Machine-learning estimates, not calculations

| Formula | Symmetry | System | Method | Result |
|---|---|---|---|---|
| zincblende boron nitride | - | tungsten atom occupying a boron lattice site neighboring lithium at an interstitial site (W$_{\mathrm{B}}$–Li$_{\mathrm{i}}$) | ML-estimated DFT-HSE06 | binding energy (positive = bound) for n-type limit, E$_F$ = E$_c$ 2.46 eV |
| hafnium dioxide | P2$_1$/c | migration of the Se$_{\mathrm{O}}$–v$_{\mathrm{O}}$ pair, monoclinic, doubly positive | ML-estimated DFT-r2SCAN | migration barrier 2.73 eV |